Estimated by a model fitted to DFT

wurtzite GaN in P63mc, S on N's site next to interstitial Be
functional: ML-estimated HSE06
remark: shallow levels aren't counted
transition level for +3/+1 relative to the VBM: 2.82 eV

zinc-blende InP, Mo on In's site next to Sn on In's site
functional: ML-HSE06
remark: shallow levels aren't counted
transition level for +1/0 relative to the VBM: 1.08 eV

cuprite Cu2O, Ca on Cu's site next to Na on Cu's site
functional: estimated HSE06
remark: shallow levels aren't counted
E(+1/-1) − E_VBM: 1.86 eV

C in Fd-3m, Na interstitial next to the S_C substitutional defect
functional: ML-predicted HSE06
remark: shallow levels aren't counted
position of the 0/-1 level above the VBM: 4.83 eV

4H-SiC, Cl in place of one C atom next to a N atom occupying a C site
functional: ML-HSE06
remark: shallow levels aren't counted
+4/+3 thermodynamic level (from VBM): 1.23 eV

m-HfO2, cadmium in place of one hafnium atom next to nitrogen replacing an oxygen atom
functional: ML-predicted HSE06
remark: shallow levels aren't counted
E(+4/+3) − E_VBM: 0.26 eV

2H-WS2 in P63/mmc, one Se atom in place of a host S atom paired with the W interstitial at nearest-neighbour distance
functional: ML-estimated HSE06
remark: shallow levels aren't counted
transition level for -1/-2 relative to the VBM: 1.51 eV

bixbyite Sc2O3, Sc vacancy adjacent to Fe on the Sc sublattice
functional: ML-predicted HSE06
remark: shallow levels aren't counted
energy of the 0/-2 transition above the valence band top: 1.84 eV

zinc-blende GaAs, interstitial fluorine beside a vacant gallium site
functional: ML-estimated HSE06
remark: shallow levels aren't counted
transition level above valence band (-1/-2): 0.57 eV

zinc-blende BN, manganese substituting for boron next to a tantalum atom occupying a boron site
functional: surrogate HSE06
remark: shallow levels aren't counted
transition level for +1/0 relative to the VBM: 3.66 eV

bixbyite In2O3 in Ia-3, substitutional Ca on the In site as a nearest neighbour of O at an interstitial site
functional: ML-estimated HSE06
remark: shallow levels aren't counted
transition level above valence band (+1/0): 1.24 eV

α-quartz SiO2, one Be atom in place of a host Si atom in the first coordination shell of one Zn atom in place of a host Si atom
functional: ML-predicted HSE06
remark: shallow levels aren't counted
0/-1 charge-state transition energy above the VBM: 1.98 eV

hexagonal La2O3, nearest-neighbour configuration of an extra O atom between lattice sites and B on the La sublattice
functional: ML-HSE06
remark: shallow levels aren't counted
transition level above valence band (+2/+1): 0.89 eV

Hf0.5Zr0.5O2 in hafnia's polar orthorhombic form, with Hf and Zr in alternate (001) planes, B_Zr-Ga_Hf complex
functional: ML-HSE06
remark: shallow levels aren't counted
transition level above valence band (+1/0): 0.79 eV

orthorhombic Si2N2O, complex of S on the O sublattice and Ag substituting for Si at nearest-neighbour separation
functional: surrogate HSE06
remark: shallow levels aren't counted
transition level above valence band (+1/-1): 1.7 eV

rock-salt MgO, Na_Mg-Cl_i pair
functional: ML-estimated HSE06
remark: shallow levels aren't counted
ε(-1/-2) − E_V: 4.67 eV